All results below come from a machine-learned surrogate that estimates what the named method would give; none is a calculation or measurement. Some random noise has been added.

Density functional theory with ML-predicted HSE06 puts the binding energy (cost of moving the two defects far apart, all species neutral) for Cl occupying one O site next to the Ni_Mg substitutional defect in MgO (Fm-3m) at 2.5 eV.
If ML-predicted HSE06 is used for rutile TiO2 containing one Sc atom in place of a host Ti atom and Ta at a site normally held by Ti as nearest neighbours, the resulting pair binding energy (energy of the isolated neutral defects minus that of the neutral pair) is 3.2 eV.
[ML-predicted HSE06] The defect-defect binding energy for the Pt interstitial and Cl on the Te sublattice on neighbouring sites in zinc-blende CdTe (remark: all defects neutral) is 0.6 eV.
The pair dissociation energy (energy needed to split the neutral pair into isolated neutral defects) that ML-predicted HSE06 assigns to the nearest-neighbour configuration of a single Cd atom replacing Zn and substitutional As on the O site in wurtzite ZnO is about 0.1 eV.
For a pair of adjacent defects in HfZrO4 (Pc) comprising Au substituting for Hf and a vacancy left by a missing Hf atom, the pair binding energy (neutral charge states, negative if unbound) expected from ML-predicted HSE06 is about 0.8 eV.
Modelling a complex of H on the S sublattice and an interstitial S atom at nearest-neighbour separation in ZnS (F-43m) (remark: all defects neutral) with ML-predicted HSE06, one finds that the pairwise binding energy is about 3.8 eV.
Question: For a pair of adjacent defects in cuprite Cu2O comprising Na on the Cu sublattice and Cl occupying one O site, what is the pair binding energy (neutral charge states, negative if unbound) in ML-predicted HSE06? Answer: about 1.1 eV.
